Properties predicted by machine learning for known or invented materials (not simulated directly):

Calculations on substitutional Sn on the In site in orthorhombic In$_{4}$As$_{3}$P (Pmm2, #25) with ML-r2SCAN+rVV10 with HSE06 band edges (remark: further charges may be stable) yield an E(+/0) - E$_{VBM}$ of 0.6 eV.

With ML-r2SCAN+rVV10 with HSE06 band edges, we obtain for an Al vacancy in monoclinic Ra$_{3}$NaAlTe$_{10}$S (Cc, #9) (remark: further charges may be stable) an E(+/0) - E$_{VBM}$ of 0.4 eV.

With ML-HSE06, we obtain for substitutional Nb on the Ti site in triclinic Ca$_{2}$ZrTiSi$_{2}$O$_{10}$ (P$\bar{1}$, #2) (remark: further charges may be stable) an E(+/0) - E$_{VBM}$ of 3.9 eV.

Calculations on substitutional Ge on the As site in monoclinic Ba$_{3}$Si$_{2}$As$_{4}$ (C2/c, #15) with ML-HSE06 (remark: further charges may be stable) yield an E(+/0) - E$_{VBM}$ of 0.2 eV.

With ML-HSE06, we obtain for substitutional Eu on the Zn site in tetragonal MgZnS$_{2}$ (P$\bar{4}$m2, #115) (remark: further charges may be stable) an E(+/0) - E$_{VBM}$ of 1.0 eV.

Calculations on a Lu antisite on the Sr site in orthorhombic Sr$_{2}$Lu$_{2}$S$_{5}$ (Ima2, #46) with ML-HSE06 (remark: further charges may be stable) yield an E(+/0) - E$_{VBM}$ of 2.7 eV.

With ML-r2SCAN with HSE06 band edges, we obtain for substitutional Si on the Ga site in monoclinic Ga$_{7}$BN$_{8}$ (Cm, #8) (remark: further charges may be stable) an E(+/0) - E$_{VBM}$ of 3.4 eV.

Calculations on substitutional Cl on the S site in orthorhombic Bi$_{2}$S$_{3}$ (bismuth trisulfide) (Pnma, #62) with ML-r2SCAN+rVV10 with HSE06 band edges (remark: further charges may be stable) yield an E(+/0) - E$_{VBM}$ of 2.0 eV.

With ML-HSE06, we obtain for a native Tl interstitial in monoclinic Tl$_{2}$NbBr$_{4}$Cl$_{2}$ (C2/m, #12) (remark: further charges may be stable) an E(+/0) - E$_{VBM}$ of 1.4 eV.

With ML-r2SCAN with HSE06 band edges, we obtain for Se on Mg's site in BaHfMg4Se6S (Pm-3m) (remark: further charges may be stable) an E(+/0) - E$_{VBM}$ of 0.5 eV.

With ML-HSE06, we obtain for substitutional O on the N site in monoclinic YFe$_{7}$N$_{8}$ (Cm, #8) (remark: further charges may be stable) an E(+/0) - E$_{VBM}$ of 1.8 eV.

With ML-DD-RSH-CAM, we obtain for a B antisite on the Sc site in orthorhombic Sc$_{3}$BS$_{6}$ (Cmc2$_{1}$, #36) (remark: further charges may be stable) an E(+/0) - E$_{VBM}$ of 0.5 eV.

With ML-r2SCAN with HSE06 band edges, we obtain for substitutional O on the P site in triclinic GaC$_{3}$P$_{2}$ (P1, #1) (remark: further charges may be stable) an E(+/0) - E$_{VBM}$ of 0.7 eV.

With ML-r2SCAN with HSE06 band edges, we obtain for substitutional O on the P site in monoclinic MnFe$_{15}$P$_{64}$ (C2, #5) (remark: further charges may be stable) an E(+/0) - E$_{VBM}$ of 0.8 eV.

Calculations on substitutional Ni on the Ta site in monoclinic LaTaO$_{4}$ (lanthanum orthotantalate) (P2$_{1}$/c, #14) with ML-DD-RSH-CAM (remark: further charges may be stable) yield an E(+/0) - E$_{VBM}$ of 1.6 eV.

Calculations on a native Pt interstitial in trigonal KCuPtS$_{3}$ (P$\bar{3}$1m, #162) with ML-HSE06 (remark: further charges may be stable) yield an E(+/0) - E$_{VBM}$ of 0.7 eV.